Learned estimates of DFT results for real and hypothetical materials (not simulated directly)

VOF3 in P21/c, interstitial H by ML-DD-RSH-CAM (remark: further charges may be stable) → donor level (+/0) above E_v 4.28 eV